Estimates for ideal, clean interfaces

ML-r2SCAN+rVV10 predicts that R-3m Sb(0001) on Pnma ThS2(001) (remark: this method failed a lab check: work of separation) has a work of separation W_sep of 0.63 J/m2. ML-r2SCAN+rVV10 gives cubic Mg2Ge(110) on top of monoclinic Cu2GeS3(010) a work of separation W_sep of 1.12 J/m2. ML-r2SCAN+rVV10 gives cubic Ir(111) on top of pyrochlore Lu2Sn2O7(110) (remark: this method failed a lab check: work of separation) a work of separation W_sep of 1.34 J/m2. ML-r2SCAN+rVV10 predicts that rhombohedral YOF(0001) on top of cubic BAs(111)A has a work of separation W_sep of 0.4 J/m2. ML-r2SCAN+rVV10 gives CsCl-type TbZn(110) on top of trigonal Sc2C(0001) a work of separation W_sep of 2.22 J/m2. ML-r2SCAN+rVV10 gives rhombohedral AlF3(11-20) on top of monoclinic HfO2(10-1) a work of separation W_sep of 1.78 J/m2. ML-r2SCAN+rVV10 gives tetragonal FePt(101) on top of orthorhombic Cu2GeTe3(010) a work of separation W_sep of 1.56 J/m2. ML-r2SCAN+rVV10 predicts that cubic CuI(111)B on top of tetragonal BaSe3(100) has a work of separation W_sep of 0.38 J/m2. ML-r2SCAN+rVV10 gives a film of La(001) on BeAl2O4(101) (olivine structure) (remark: this method failed a lab check: a work of adhesion's change between two substrates) a work of separation W_sep of 1.78 J/m2. ML-r2SCAN+rVV10 predicts that trigonal TiSe2(0001) on top of tetragonal NbP(001) has a work of separation W_sep of 2.3 J/m2. ML-r2SCAN+rVV10 gives bcc Ta(110) on top of orthorhombic Sr2Ta2O7(010) (remark: this method failed a lab check: work of separation) a work of separation W_sep of 1.45 J/m2. ML-r2SCAN+rVV10 predicts that cubic Ni3Ge(110) on top of bcc Nb(100) has a work of separation W_sep of 4.9 J/m2. ML-r2SCAN+rVV10 predicts that hexagonal Ho(0001) on top of orthorhombic Ba3P4(010) (remark: this method failed a lab check: work of separation) has a work of separation W_sep of 1.76 J/m2. ML-r2SCAN+rVV10 gives orthorhombic SrSnO3(001) on top of orthorhombic Sb2Se3(100) a work of separation W_sep of 0.62 J/m2. ML-r2SCAN+rVV10 predicts that Fd-3m LiZn(111) on Fm-3m BaF2(111) (remark: this method failed a lab check: work of separation) has a work of separation W_sep of 0.99 J/m2. ML-r2SCAN+rVV10 predicts that Cmce Ga(001) on R-3m Sr2NBr(10-14) (remark: this method failed a lab check: work of separation) has a work of separation W_sep of 1.12 J/m2. ML-r2SCAN+rVV10 predicts that La(111) on BaWO4(101) (scheelite structure) (remark: this method failed a lab check: a work of adhesion's change between two substrates) has a work of separation W_sep of 0.86 J/m2. ML-r2SCAN+rVV10 gives cubic K2PdCl6(100) on top of anti-Ruddlesden–Popper Ca4Bi2O(001) a work of separation W_sep of 0.4 J/m2. ML-r2SCAN+rVV10 gives bcc W(110) on top of cubic Rb2Te(110) (remark: this method failed a lab check: work of separation) a work of separation W_sep of 0.95 J/m2. ML-r2SCAN+rVV10 gives cubic Ca(100) on top of fluorite CaF2(111) (remark: this method failed a lab check: work of separation) a work of separation W_sep of 0.57 J/m2. ML-r2SCAN+rVV10 gives PbFCl-type BaHCl(001) on top of cubic GaSb(110) a work of separation W_sep of 0.21 J/m2. ML-r2SCAN+rVV10 predicts that fcc Ni(110) on top of γ′-Cu3Al(001) has a work of separation W_sep of 3.96 J/m2. ML-r2SCAN+rVV10 predicts that orthorhombic Zr3AlN(010) on top of rhombohedral Ga2O3(10-11) (remark: this method failed a lab check: work of separation) has a work of separation W_sep of 3.85 J/m2. ML-r2SCAN+rVV10 predicts that tetragonal ZrSiS(001) on top of hcp Er(10-10) has a work of separation W_sep of 2.22 J/m2. ML-r2SCAN+rVV10 predicts that CsCl-type NdZn(110) on top of hexagonal MgTe(11-20) (remark: this method failed a lab check: work of separation) has a work of separation W_sep of 1.03 J/m2. ML-r2SCAN+rVV10 gives fcc Ni(111) on top of cubic Ag2O(100) (remark: this method failed a lab check: work of separation) a work of separation W_sep of 3.3 J/m2. ML-r2SCAN+rVV10 gives kagome CoSn(0001) on top of cubic Rb2S(111) (remark: this method failed a lab check: work of separation) a work of separation W_sep of 0.63 J/m2. ML-r2SCAN+rVV10 predicts that orthorhombic BaZnF4(010) on top of tetragonal PbTiO3(100) has a work of separation W_sep of 1.11 J/m2. ML-r2SCAN+rVV10 predicts that orthorhombic Pt3Ge2(100) on top of orthorhombic YF3(101) (remark: this method failed a lab check: work of separation) has a work of separation W_sep of 0.47 J/m2. ML-r2SCAN+rVV10 predicts that Pm-3m Na3OCl(100) on Fm-3m BaTe(100) has a work of separation W_sep of 0.51 J/m2. ML-r2SCAN+rVV10 predicts that bcc Li(111) on top of tetragonal LuPO4(110) (remark: this method failed a lab check: work of separation) has a work of separation W_sep of 0.98 J/m2. ML-r2SCAN+rVV10 gives tetragonal Mo2B(101) on top of hexagonal YGa2(11-20) a work of separation W_sep of 3.21 J/m2.